Approximate values from a learned model for known or invented materials (not calculations).

Calculations on rhombohedral La2CBr2 (R-3m, No. 166) with ML-r2SCAN+rVV10 and r2SCAN yield an electron Fröhlich parameter α_e of 1.75.
Calculations on Si10H8CdCl2I2N2 (P21/c) with ML-r2SCAN+SOC yield a spin-splitting parameter α of the conduction band of 0.0000 eV Å.
Calculations on tetragonal Rb2HgO2 (I4/mmm, No. 139) with ML-DFT-r2SCAN yield an ionic dielectric constant of 3.34.
With ML-DFT-r2SCAN, we obtain for monoclinic PbCu16Zn8Si7Te16S16 (P2, No. 3) an effective mass of electrons along the crystallographic c axis of 0.36 m₀.
With ML-r2SCAN+U+rVV10 and HSE06, we obtain for NH4V(NH3)O(BiO4) (P21) a largest squared thickness coupling factor of 5.93 %.
Calculations on tetragonal K4Ba8Cr5V7O36 (I-4m2, No. 119) with ML-DFT-r2SCAN yield an average volume per atom of 13.4 Å3/atom.
Calculations on cubic CsNa3EuBe2S8 (P-43n, No. 218) with ML-r2SCAN+rVV10 yield an unscreened free-electron (Drude) plasma energy of 1.09 eV.
With ML-DFT-r2SCAN, we obtain for orthorhombic SrMg5Si3 (Cmcm, No. 63) a reflectivity (550 nm) of 55.1 %.
With ML-DFT-HSE06, we obtain for orthorhombic CaPa3S6Cl5 (Pmm2, No. 25) a predicted minimum direct band gap of 2.10 eV.
With ML-DFT-r2SCAN, we obtain for tetragonal FeRh6Ge (I4/mmm, No. 139) a stiffness coefficient c12 of 187 GPa.
With ML-DFT-r2SCAN, we obtain for orthorhombic GdY7Cu8Ni8 (Imma, No. 74) a spin-orbit-corrected formation energy per atom of -0.31 eV/atom.
With ML-DFT-r2SCAN, we obtain for tetragonal Mg2ZrIrGe2 (I-4, No. 82) an α_s (opaque sample) of 50.2 %.
Calculations on RbRe3O6F10 (Fmm2) with ML-r2SCAN shifted to the HSE06 gap yield a photon energy at which the direct absorption coefficient reaches 1 μm⁻¹ of 5.04 eV.
Calculations on Sr3GeO5 (P-3m1) with ML-DFT-r2SCAN yield a Frohlich coupling strength for holes of 7.0.
Calculations on rhombohedral YHf3Rh4 (R-3m, No. 166) with ML-DFT-r2SCAN yield a (ρλ)_max (worst transport axis) of 25.5 ×10⁻¹⁶ Ω m².
Calculations on Ba2BiCu3Sn4 (P-4m2) with ML-DFT-r2SCAN yield a resistivity–mean free path product (ρλ) of 26.7 ×10⁻¹⁶ Ω m².
Calculations on Ca18Gd2Zn8Sn5 (R3) with ML-DFT-r2SCAN yield an average volume per atom of 28.7 Å3/atom.
With ML-DFT-r2SCAN, we obtain for orthorhombic La2Co2Ga (Immm, No. 71) a Young's modulus of 50 GPa.
With ML-r2SCAN+rVV10, we obtain for Y6PrTe8 (Fm-3m) an α_s (opaque sample) of 57.9 %.
Calculations on orthorhombic Li2ZnSiO4(010) surface (Pna21, No. 33) (from the bulk band edges) with ML-DFT-r2SCAN yield an electron affinity χ of 2.00 eV.
Calculations on monoclinic SrGaSbO5 (C2/c, No. 15) with ML-DFT-r2SCAN yield an electron Fröhlich parameter α_e of 1.79.
With ML-DFT-r2SCAN, we obtain for La2Sn3Sb3Ru4 (Cm) an α_s (opaque sample) of 51.1 %.
Calculations on rhombohedral Na2HgCaCl6 (R3, No. 146) with ML-DFT-HSE06 yield a bandgap calculated with spin–orbit coupling (SOC) of 4.08 eV.
With ML-DFT-r2SCAN, we obtain for orthorhombic KCuTl2 (Cmcm, No. 63) a volume-normalized absorption cross section of a small nanosphere in water (400–700 nm) of 20.2 μm²/μm³.
Calculations on monoclinic LaScAu (P21/m, No. 11) with ML-DFT-r2SCAN yield an interband ε_2 at 1 eV of 30.2.
Calculations on rhombohedral RbK2Ag3P2 (R-3m, No. 166) with ML-r2SCAN and r2SCAN+rVV10 yield an optical index n of 2.65.
Calculations on monoclinic CaSbF5 (C2/c, No. 15) (evaluated at temperature T = 300 K) with ML-DFT-r2SCAN yield a κ-weighted median phonon relaxation time of 1.57 ps.
With ML-DFT-r2SCAN, we obtain for triclinic Pd3OF5 (P1, No. 1) a DOS at E_F of 0.109 per eV per atom.
With ML-r2SCAN+rVV10, we obtain for orthorhombic Rb2PtP2 (Cmcm, No. 63) an energy separation ΔE to the next valence band of 0.822 eV.
Calculations on orthorhombic Zr20ZnCu3Ru16 (Cmm2, No. 35) with ML-DFT-r2SCAN (remark: probably metallic, and in good metals electrons carry most of the heat) yield a lower limit of lattice thermal conductivity of 0.95 W/(m K).
Calculations on monoclinic Ca2AlGeP (P21/m, No. 11) with ML-r2SCAN+rVV10 yield a zero-point energy of 36.6 meV per atom.
With ML-DFT-r2SCAN, we obtain for orthorhombic MgScZnGa2 (Pmm2, No. 25) an E_coh of 2.98 eV/atom.